Machine-learning estimates, not calculations

formula  functional  remark  work of separation [J m⁻²]
Pd (111)/SiO2 (0001) (quartz type)  surrogate r2SCAN+rVV10  this method failed a lab check: a work of adhesion's change between two substrates  0.42